Machine-learning estimates for real and hypothetical materials.

compound & functional & remark & n-type SBH [eV] \\
\hline
monolayer ZrNCl on Ag(111) & ML-r²SCAN+rVV10 with HSE06 band edges & this method failed a lab check & 0.12 \\